# Surrogate-model predictions for real and hypothetical materials (not calculations)

Formula  Symmetry  System  Method  Adsorption energy of H by HSE06 [eV]
PtW  P63/mmc  (11-20) surface  an ML model of the study of adsorption in HSE06 (starting from r2SCAN's structures)  -0.85